crystal; symmetry; functional; remark; result
RbNdS2(0001)/RuSi(100) interface; -; ML-r2SCAN+rVV10; this method failed a lab check; interface separation energy 0.38 J/m²
(110) NaSn3Te4 surface; Cmmm, No. 65; ML-r2SCAN+rVV10; -; E_vac − EF 3.67 eV